Approximate values from a learned model for possibly hypothetical materials (not simulated directly).

With ML-hybrid DFT (HSE06), we obtain for non-crystalline Si14I5S81 (remark: a learned potential made the glass) an estimated bandgap energy with band tails omitted of 3.09 eV.

Calculations on non-crystalline As32Sb11Se32Te25 with ML-r2SCAN+D3 (remark: a learned potential made the glass) yield an estimated bandgap energy with band tails omitted of 1.28 eV.

With ML-r2SCAN+D3, we obtain for non-crystalline As25Ga20Ge11Se44 (remark: a learned potential made the glass) an estimated bandgap energy with band tails omitted of 1.64 eV.

Calculations on non-crystalline 45.9La2O3–36.1SiO2–18Al2O3 (mol%) with ML-DFT (r2SCAN) (remark: a learned potential made the glass) yield an estimated energy gap including band tails of 4.30 eV.